Approximate values from a learned model for possibly hypothetical materials.

formula & symmetry & functional & Fermi-level spin polarization magnitude [%] \\
\hline
triclinic CoAu$_4$O$_3$ & P1 & ML-r2SCAN+rVV10 & 1.8 \\